NaLi2LaAs2 (P-3m1), (0001) surface by ML-r2SCAN+rVV10 → ionization energy 2.60 eV
K5Mn2AlF12 (P-1), (001) surface by ML-r2SCAN+U → ionization energy 4.18 eV
K2Li2GaFeCo2F16 (P21/m), (10-2) surface by ML-DFT (r2SCAN) → ionization energy 7.18 eV
tetragonal Sc2Si2O7(1 1 0) surface (P43212, #96) by ML-DFT (r2SCAN) → ionization energy 7.41 eV
triclinic C19H21NO3(1 1 0) surface (P1, #1) by ML-DFT (r2SCAN) → ionization energy 5.48 eV
tetragonal CsClO4(0 0 1) surface (P4/nbm, #125) by ML-DFT (r2SCAN) → ionization energy 6.83 eV
WMo3Te8 (P63/mmc), (10-13) surface by ML-r2SCAN+rVV10 → ionization energy 4.85 eV
monoclinic Rb2H2TeSe(1 1 -1) surface (Pm, #6) by ML-r2SCAN+rVV10 → ionization energy 4.51 eV
trigonal Al6Ca2SrC6(0001) surface (P-31m, #162) by ML-DFT (r2SCAN) → ionization energy 1.88 eV
rhombohedral GaCu3TlO6(0001) surface (R3m, #160) by ML-DFT (r2SCAN) → ionization energy 5.43 eV
KLi3S2 (P-3m1), (0001) surface by ML-DFT (r2SCAN) → ionization energy 2.53 eV
tetragonal ordered Cd0.5Hg0.5SiAs2(1 1 4) surface (I-4, #82) by ML-DFT (r2SCAN) → ionization energy 5.25 eV
monoclinic Sn2Ca2Sr2BaN6(1 1 -2) surface (C2/m, #12) by ML-DFT (r2SCAN) → ionization energy 3.14 eV
orthorhombic B14Se5(1 0 0) surface (Cmcm, #63) by ML-r2SCAN+rVV10 → ionization energy 5.73 eV
orthorhombic HfGeF8(1 3 1) surface (Cmmm, #65) by ML-DFT (r2SCAN) → ionization energy 10.20 eV
orthorhombic InGeSiAs(1 0 0) surface (Pmn21, #31) by ML-r2SCAN+rVV10 → ionization energy 5.02 eV
monoclinic Sr3Sc2P4O16(0 1 0) surface (P21/c, #14) by ML-DFT (r2SCAN) → ionization energy 6.09 eV
triclinic TaKSiS5(1 0 1) surface (P-1, #2) by ML-DFT (r2SCAN) → ionization energy 5.81 eV
tetragonal GaCd2NaSe4(1 0 1) surface (I-42m, #121) by ML-r2SCAN+rVV10 → ionization energy 5.40 eV
monoclinic Pb3SrO7(1 0 1) surface (P21/m, #11) by ML-DFT (r2SCAN) → ionization energy 6.53 eV
orthorhombic TaY2EuO7(1 3 0) surface (Cmcm, #63) by ML-DFT (r2SCAN) → ionization energy 5.48 eV
monoclinic AgPd2Cl5(1 0 0) surface (C2/c, #15) by ML-DFT (r2SCAN) → ionization energy 6.30 eV
monoclinic HfEr2Te5(0 0 1) surface (C2/m, #12) by ML-r2SCAN+rVV10 (remark: 4f levels left out) → ionization energy 5.24 eV
monoclinic Ga2FeAc3O9(0 0 1) surface (C2/m, #12) by ML-r2SCAN+U → ionization energy 5.06 eV